Estimates, from a fitted model

# ML-estimated energy gap [eV]; ML-estimated formation enthalpy [eV/atom]
LiCu3VSe4, 1.49 -0.64
Gd2S0.03O2.97, 5.41 -3.8
MgCd4Se5, 2.16 -0.9
MgB1.8Ga0.2H8, 7.09 -0.16
Y2SnS5, 1.49 -1.7
Cs0.92Rb0.08SbS2O8, 4.63 -1.7
BaMg2PN, 1.63 -1.0
Si2Bi2O7, 3.87 -2.3
CsCdP, 1.08 -0.46
In1.8Ga0.2CuS3.5, 1.56 -0.67
Bi0.76P1.24Se3, 1.32 -0.19
SrSnN2, 1.83 -0.57
Mg2GeS4 (I-4), 3.09 -1.2
AgGdGe0.94P0.06S4, 2.64 -1.1
Ta11(HO6)5, 4.00 -2.8
BiSCl0.18I0.82, 1.57 -0.45
ZnO0.6S0.4, 2.93 -1.5
Li2SiTeS6, 2.51 -0.75
SnO0.8S1.2, 2.34 -1.0
LaAgTe2, 1.18 -1.2
Sb2PdS4O2, 1.48 -0.58
Sm0.85Fe0.15CrS3, 0.90 -1.5
Cu0.18Bi0.7Ti0.3Se2, 0.51 -0.57
Mg2AgBiSe4, 1.04 -0.79